Surrogate-model predictions.

Li2CaSiTe4 (I-42m) by ML-r2SCAN+rVV10 → energy of formation -0.93 eV per atom